Values estimated by a neural network (not calculations)

crystal & method & remark & ideal work of separation [J m⁻²] \\
\hline
Fd-3m ZnFe2O4(100) on I-4 ZnAl2Te4(001), fit 2 & ML-r²SCAN+rVV10 & this method failed a lab check & 1.62 \\